Neural-network predictions for real and hypothetical materials (not calculations).

We ran ML-DFT (PBEsol) on cubic MnPt₃ (Pm3̄m) and found that its room-temperature resistivity is 10 μΩ cm.
We ran ML-r²SCAN+rVV10 on 36.9Ta₂O₅·27Bi₂O₃·36.1WO₃ glass (remark: a learned potential made the glass) and found that its Young's modulus of elasticity is 58 GPa.
We ran ML-hybrid DFT (HSE06) on the (111) surface of cubic Li₈TeCl₆ (Fm3̄m) (from the bulk band edges) and found that its ionization potential (IP) is 5.2 eV.
When monoclinic Cr₄Al₃Ge₅ (C2) is calculated with ML-DFT (r2SCAN), the plasma frequency is 1.8 eV.
We ran ML-DFT (r2SCAN) on CoGa₃ on top of c-BN(110) and found that its interface energy per unit area is 3.6 J/m2.
We ran ML-DFT (r2SCAN) on tetragonal BaPd₄Sn₈ (I4/mmm) and found that its predicted Eg is 0.0 eV.
We ran ML-r²SCAN on a learned potential's paths on Al vacancy hopping in hexagonal LaSmGdAlO₆ (P6₃/mmc) (ion charge: 3, path: the easiest) and found that its migration energy is 2.8 eV.
When Cu(100) on Zr₃GeO₈(001) is calculated with ML-r²SCAN+rVV10 (remark: this method failed a lab check), the work of separation is 1.1 J/m2.
We ran ML-DFT (r2SCAN) on the crystalline MoTaN₂/a-ZrO₂ interface, with 2 interfacial O atoms per nm² (remark: a learned potential made the glass; this method failed a lab check) and found that its effective work function of the metal on the dielectric is 4.0 eV.
When GaAs₁₋ₓSbₓ (x = 0.0625)/In₀.₃₇₅Al₀.₅Ga₀.₁₂₅As on a (001) InP substrate is calculated with ML-HSE06 with spin–orbit coupling (remark: this method failed a lab check), the valence-band edge of the first layer above that of the second layer is 0.5 eV.
When monoclinic Cu₂CaGeO₄ (C2/m) (temperature: 300) is calculated with ML-DFT (r2SCAN), the lattice contribution to the thermal conductivity at room temperature (directional average, single isotope per element, r2SCAN + BTE) is 13 W/(m·K).
When the (0001) surface of CoCu4Bi (P-3m1) is calculated with ML-DFT (r2SCAN), the F adsorption energy (r2SCAN) is 0.2 eV.
We ran ML-DFT (r2SCAN) on cubic Na₂KSbF₆ (Fm3̄m) and found that its shear modulus of elasticity is 17 GPa.
When Zr₃O(101̄1) on Mg₃NF₃(100) is calculated with ML-r²SCAN+rVV10 (remark: this method failed a lab check), the work of separation is 1.5 J/m2.
When monoclinic MgCd₂TeS₂ (Cc) is calculated with ML-r²SCAN+rVV10, the shear modulus of elasticity is 16 GPa.
When the Sr₂TiO₄(001) (K2NiF4 type)–In(101) interface is calculated with ML-r²SCAN+rVV10 (remark: this method failed a lab check), the work of separation is 0.8 J/m2.
We ran ML-DFT (r2SCAN) on a neutral missing O atom in triclinic Ta₂Cr₂Ni₄W₂O₁₇ (P1̄) (in the oxygen-rich limit) and found that its E_f is 4.9 eV.
When the (101) surface of tetragonal NbGe₅ (P4/mmm) is calculated with ML-DFT (r2SCAN), the work function φ is 4.5 eV.
When monoclinic BiFe₂InO₆ (P2₁/c) is calculated with ML-r²SCAN+U and HSE06, the electronic part of the relative permittivity (εel) is 5.7.
We ran ML-DFT (r2SCAN) on triclinic Ni₅(AsO₄)₄ (P1̄) and found that its E_form is -1.2 eV atom⁻¹.
When Sc2Mo3Ge (P63/mmc) is calculated with ML-DFT (r2SCAN), the room-temperature resistivity is 48 μΩ cm.
When Hf₂S(0001) on AlSb(111)A, coincidence cell 3 is calculated with ML-r²SCAN+rVV10 with HSE06 band edges (remark: this method failed a lab check), the Schottky barrier Φn is 0.8 eV.
When orthorhombic EuGa₂ (Pmma) is calculated with ML-DFT (r2SCAN), the B0 is 53 GPa.
We ran ML-DFT (r2SCAN) on the (10-1) surface of Ca2ZnN2 (C2/m) and found that its ionization potential (IP) is 3.3 eV.
We ran ML-r²SCAN+rVV10 on amorphous Hf36Zr30Ta27Si7 oxide (remark: a learned potential made the glass) and found that its formation energy per atom is -3.4 eV atom⁻¹.
We ran ML-DFT (r2SCAN) on hexagonal Mg₆IrTl₂ (P6̄2m) and found that its shear modulus of elasticity is 24 GPa.
When the (100) surface of Cu7Zn2Al (Cmmm) is calculated with ML-DFT (r2SCAN), the work function φ is 4.7 eV.
We ran ML-hybrid DFT (HSE06) on the (201̄) surface of monoclinic Cu₂O₂ (C2/m) (from the bulk band edges) and found that its ionization potential (IP) is 6.2 eV.
When tetragonal NdErLu₆O₁₂ (P4̄m2) is calculated with ML-DFT (r2SCAN) (remark: without LO-TO splitting), the top zone-centre optical mode is 617 cm-1.
When Ti₁₈C₂₃H₅₉ glass (ρ = 2.104 g/cm³) is calculated with ML-r²SCAN+rVV10 (remark: a learned potential made the glass), the Young's modulus of elasticity is 146 GPa.
When orthorhombic SrPb₄Se₅ (Immm) is calculated with ML-r²SCAN+rVV10, the electron band mass is 0.21 m_e.
When the (210) surface of In3AlAs4 (P-43m) (from the bulk band edges) is calculated with ML-r²SCAN+rVV10, the ionization potential (IP) is 5.0 eV.